Surrogate-model predictions

diamond-cubic Ge, In substitutional paired with an interstitial Cu atom / ML-hybrid DFT (HSE06) / binding energy for neutral defects (positive = bound): 1.12 eV